Estimated by a model fitted to DFT

When SrPd$_{2}$(100)/SrGa$_{4}$(112) is calculated with estimated r²SCAN+rVV10, the work of separation is 2.1 J/m².
We ran estimated r²SCAN+rVV10 on CuS(0001)/ThCu$_{2}$P$_{2}$(10$\bar{1}$1) (remark: this method failed a lab check: work of separation) and found that its work of separation is 1.4 J/m².
When CoSi(100)/LaGa$_{2}$(0001) is calculated with estimated r²SCAN+rVV10, the work of separation is 2.8 J/m².
We ran estimated r²SCAN+rVV10 on MgSb$_{2}$O$_{6}$(001)/InGaSb$_{2}$(100) [zincblende (110)] and found that its work of separation is 1.4 J/m².
We ran estimated r²SCAN+rVV10 on LaNi$_{2}$(110)/Li$_{2}$Se(110) (remark: this method failed a lab check: work of separation) and found that its work of separation is 0.9 J/m².
We ran estimated r²SCAN+rVV10 on PtSn(10$\bar{1}$0)/Si(111) (remark: this method failed a lab check: work of separation) and found that its work of separation is 2.1 J/m².
We ran estimated r²SCAN+rVV10 on Cmcm TaB(001) on Immm Na2PtO2(001) (remark: this method failed a lab check: work of separation) and found that its work of separation is 1.8 J/m².
We ran estimated r²SCAN+rVV10 on Pm-3m NbIr3(100) on I4/mmm Sr2ZnN2(001) (remark: this method failed a lab check: work of separation) and found that its work of separation is 3.2 J/m².
We ran estimated r²SCAN+rVV10 on ZrRu(110)/CuBSe$_{2}$(101) (remark: this method failed a lab check: work of separation) and found that its work of separation is 2.4 J/m².
When the Mg(0001)/Mo$_{2}$C(101) interface is calculated with estimated r²SCAN+rVV10 (remark: this method has passed no lab check, and failed one on pairs that react), the work of separation is 2.6 J/m².
When I41/amd ThCl4(101) on R-3m NaInSe2(11-20) is calculated with estimated r²SCAN+rVV10, the work of separation is 0.5 J/m².
We ran estimated r²SCAN+rVV10 on Cs$_{2}$S$_{3}$(010)/NaErS$_{2}$(10$\bar{1}$4) and found that its work of separation is 0.4 J/m².
We ran estimated r²SCAN+rVV10 on Im-3m Mo(111) on Pm-3m ScPt(110) and found that its work of separation is 3.2 J/m².
When the K(110)/MoSi-terminated Mo$_{3}$Si(001) interface is calculated with estimated r²SCAN+rVV10 (remark: this method has passed no lab check, and failed one on pairs that react), the work of separation is 1.1 J/m².
When TaN(10$\bar{1}$0) [P$\bar{6}$m2]/ThSe(100) is calculated with estimated r²SCAN+rVV10, the work of separation is 2.3 J/m².
When Pm-3m YPt3(111) on Pm-3n V3Si(111) is calculated with estimated r²SCAN+rVV10, the work of separation is 4.1 J/m².
When Y$_{3}$TaO$_{7}$(010)/SrSb$_{2}$O$_{6}$(10$\bar{1}$2) is calculated with estimated r²SCAN+rVV10, the work of separation is 1.4 J/m².
We ran estimated r²SCAN+rVV10 on Ag(111)/Ti$_{5}$Al$_{2}$C$_{3}$(0001) and found that its work of separation is 3.2 J/m².
We ran estimated r²SCAN+rVV10 on Cu$_{3}$VSe$_{4}$(110)/AlF$_{3}$(10$\bar{1}$4) and found that its work of separation is 0.5 J/m².
When the Tl(0001)/Al-terminated LiAlO$_{2}$(101) interface is calculated with estimated r²SCAN+rVV10 (remark: this method failed a lab check: a work of adhesion's change between two substrates), the work of separation is 0.7 J/m².
We ran estimated r²SCAN+rVV10 on tetragonal BaTiO$_{3}$(110)/Sb$_{2}$Se$_{3}$(100) and found that its work of separation is 0.5 J/m².
We ran estimated r²SCAN+rVV10 on Ba$_{2}$ZnBi$_{2}$(010)/hexagonal CdS(11$\bar{2}$0) and found that its work of separation is 0.9 J/m².
We ran estimated r²SCAN+rVV10 on HfTe$_{5}$(010)/NdPdBi(110) (remark: this method failed a lab check: work of separation) and found that its work of separation is 0.9 J/m².
We ran estimated r²SCAN+rVV10 on hexagonal CdSe(10$\bar{1}$0)/RuTe$_{2}$(100) and found that its work of separation is 0.5 J/m².
When Im-3m W(100) on I4/mmm Ba4Sb2O(001) is calculated with estimated r²SCAN+rVV10 (remark: this method failed a lab check: work of separation), the work of separation is 1.6 J/m².
We ran estimated r²SCAN+rVV10 on Ti$_{3}$AlN(100)/tetragonal MoO$_{2}$(100) and found that its work of separation is 2.9 J/m².
We ran estimated r²SCAN+rVV10 on Re(0001) on Ti5Si3(10−10) (Mn5Si3 structure) (remark: this method has passed no lab check, and failed one on pairs that react) and found that its work of separation is 5 J/m².
We ran estimated r²SCAN+rVV10 on K(110) on MgF2(110) (rutile structure) (remark: this method failed a lab check: a work of adhesion's change between two substrates) and found that its work of separation is 0.4 J/m².
We ran estimated r²SCAN+rVV10 on SiO$_{2}$(101) [P4$_{1}$2$_{1}$2]/ε-GaSe(0001) and found that its work of separation is 0.7 J/m².
When LaMg$_{3}$(110)/Pt(111) is calculated with estimated r²SCAN+rVV10, the work of separation is 4.2 J/m².
When monoclinic BiVO$_{4}$(110)/CuPN$_{2}$(110) is calculated with estimated r²SCAN+rVV10, the work of separation is 0.8 J/m².
We ran estimated r²SCAN+rVV10 on Pm-3m VRh3(111) on Fm-3m Cs2GeF6(111) (remark: this method failed a lab check: work of separation) and found that its work of separation is 0.4 J/m².